Estimates for ideal, clean interfaces

{"compound": "P63/mmc Cr2AlC(0001) on I41/amd LuPO4(110)", "method": "ML-predicted r²SCAN+rVV10", "remark": "this method failed a lab check: work of separation", "work per unit area to separate the interface into two free surfaces [J m-2]": 1.37}
{"compound": "P63/mmc V2GaC(0001) on P6/mmm CoSn(0001)", "method": "ML-predicted r²SCAN+rVV10", "work per unit area to separate the interface into two free surfaces [J m-2]": 4.99}
{"compound": "Pt₂Ge₃(001) [Pnma] deposited on In(001) [I4/mmm]", "method": "ML-predicted r²SCAN+rVV10", "work per unit area to separate the interface into two free surfaces [J m-2]": 1.6}
{"compound": "P-6m2 ZrTe(10-11) on Pnma HfSi(210)", "method": "ML-predicted r²SCAN+rVV10", "work per unit area to separate the interface into two free surfaces [J m-2]": 2.27}
{"compound": "ZrW₂(100) [Fd3̄m] deposited on Mn₂Au(001) [I4/mmm]", "method": "ML-predicted r²SCAN+rVV10", "work per unit area to separate the interface into two free surfaces [J m-2]": 4.49}
{"compound": "NdPt₂(110) [Fd3̄m] deposited on TmMg(110) [Pm3̄m]", "method": "ML-predicted r²SCAN+rVV10", "work per unit area to separate the interface into two free surfaces [J m-2]": 3.36}
{"compound": "Os(0001) [P6₃/mmc] deposited on InSb(100) [F4̄3m]", "method": "ML-predicted r²SCAN+rVV10", "remark": "this method failed a lab check: work of separation", "work per unit area to separate the interface into two free surfaces [J m-2]": 2.35}
{"compound": "ZrSi(010) [Cmcm] deposited on Mo₂GaC(0001) [P6₃/mmc]", "method": "ML-predicted r²SCAN+rVV10", "work per unit area to separate the interface into two free surfaces [J m-2]": 4.99}
{"compound": "CaAg(010) [Cmcm] deposited on InSe(0001) [P6̄m2]", "method": "ML-predicted r²SCAN+rVV10", "remark": "this method failed a lab check: work of separation", "work per unit area to separate the interface into two free surfaces [J m-2]": 0.8}
{"compound": "PmPo(100) [Fm3̄m] deposited on HgPo(110) [Fm3̄m]", "method": "ML-predicted r²SCAN+rVV10", "work per unit area to separate the interface into two free surfaces [J m-2]": 1.19}
{"compound": "P63/mmc Er(0001) on P-3m1 CaCd2P2(0001)", "method": "ML-predicted r²SCAN+rVV10", "remark": "this method failed a lab check: work of separation", "work per unit area to separate the interface into two free surfaces [J m-2]": 2}
{"compound": "TiSe₂(0001) [P3̄m1] deposited on BeO₂H₂(101) [P2₁2₁2₁]", "method": "ML-predicted r²SCAN+rVV10", "remark": "this method failed a lab check: work of separation", "work per unit area to separate the interface into two free surfaces [J m-2]": 0.21}
{"compound": "P-6m2 TaN(10-10) on I4/mmm XeF2(101)", "method": "ML-predicted r²SCAN+rVV10", "remark": "this method failed a lab check: work of separation", "work per unit area to separate the interface into two free surfaces [J m-2]": 1.4}
{"compound": "Cmcm YSi(010) on I-42m Cu2ZnSiTe4(110)", "method": "ML-predicted r²SCAN+rVV10", "remark": "this method failed a lab check: work of separation", "work per unit area to separate the interface into two free surfaces [J m-2]": 1.65}
{"compound": "NiAl(110) deposited on TiAl-terminated Ti₃AlC(111)", "method": "ML-predicted r²SCAN+rVV10", "remark": "this method has passed no lab check, and failed one on pairs that react", "reversible work per unit area to separate the interface into two free surfaces [J m-2]": 3.65}
{"compound": "Fm-3m Ac(111) on Fmmm Cs2P3(001)", "method": "ML-predicted r²SCAN+rVV10", "remark": "this method failed a lab check: work of separation", "work per unit area to separate the interface into two free surfaces [J m-2]": 0.19}